ML-r2SCAN+rVV10 gives BaLaAgTe2Se in Cmcm a m_h* of 0.70 mₑ. ML-DFT (r2SCAN) gives Ca2MgSi3Sb3P3 in C2 a m_h* of 0.45 mₑ.